These calculated values have been blurred a little, so none is exact

compound; symmetry; system; theory; remark; result
zinc-blende GaAs; -; gallium atom occupying an arsenic site next to zinc replacing a gallium atom; approximate HSE06; -; neutral-state association energy 0.85 eV
m-HfO2; -; complex of a C atom occupying an O site and Zr at a Hf site; approximate HSE06; "C_O–Zr_Hf(+6) has rearranged away from the named sites; C_O–Zr_Hf(+6) may not be converged; the host may rearrange around C_O(+6); C_O(+6) may not be converged"; pair binding energy (C_O(+6) + Zr_Hf(0) → C_O–Zr_Hf(+6)) -0.1 eV
monoclinic Ga2O3; -; 1NN complex of Zr at a site normally held by Ga with one N atom in place of a host O atom; approximate HSE06; "N_O–Zr_Ga(+5) may not be converged; the host may rearrange around N_O–Zr_Ga(+5)"; +5/+2 charge-state transition energy above the VBM 0.65 eV
wurtzite ZnO; P63mc; nearest-neighbor pair of a V_O vacancy and Cu replacing a Zn atom; approximate HSE06; -; +1/-1 charge-state transition energy above the VBM 1.82 eV
diamond cubic Si; -; tellurium atom occupying a silicon site next to a vacant silicon site; approximate HSE06; -; binding energy with pair and constituents neutral 3.65 eV
diamond-cubic Ge; Fd-3m; nearest-neighbour pair of the As_Ge substitutional defect and one As atom in place of a host Ge atom; approximate HSE06; -; binding energy for all-neutral constituents 0.16 eV
rhombohedral LaAlO3; R-3c; vacancy on the La sublattice directly beside H at an interstitial site; approximate HSE06; "v_La–H_i(-4) is lower with its parts further apart; at or just beyond a band edge in HSE06"; transition level above valence band (-2/-4) 4.8 eV
anatase TiO2; -; Y_Ti-H_i pair; approximate HSE06; -; +1/0 level, VBM-referenced 0.5 eV